Machine-learning estimates, not calculations

P6/mmm NbAu2(10-10) on P-1 In4Sn3O12(001)
functional: ML-r2SCAN+rVV10
remark: this method failed a lab check: work of separation
separation work: 3.74 J/m^2

CuAu(101) on top of RuSi(110) (caesium chloride type)
functional: ML-r2SCAN+rVV10
remark: this method has passed no lab check, and failed one on pairs that react
ideal work of separation (W_sep): 2.54 J/m^2